Machine-learning estimates, not calculations

interface between Pt3Sn(111) and Zr-terminated aluminium diboride-structured ZrB2(0001) / ML-r²SCAN+rVV10 (remark: this method has passed no lab check, and failed one on pairs that react) / work of separation 4.86 J/m²
Hf2Si(101) on a GeAsSe(001) substrate / ML-r²SCAN+rVV10 (remark: this method failed a lab check: work of separation) / work of separation 1.88 J/m²
CuInS2(101) on a CaZnF4(112) substrate / ML-r²SCAN+rVV10 / work of separation 0.72 J/m²
Im-3m Ta(110) on Fm-3m Al(100) / ML-r²SCAN+rVV10 / work of separation 4.4 J/m²
P4/mmm FeNi(001) on P-62m Pt2Ge(11-21) / ML-r²SCAN+rVV10 / work of separation 3.9 J/m²
Pm-3m MgPd(100) on Pm-3m ErMg(100) / ML-r²SCAN+rVV10 / work of separation 3.23 J/m²
R-3c LaCuO3(01-12) on P-62m TaN(10-11) / ML-r²SCAN+rVV10 / work of separation 4.69 J/m²
P-6m2 ZrTe(10-11) on P63/mmc Zr2InN(0001) / ML-r²SCAN+rVV10 / work of separation 2.82 J/m²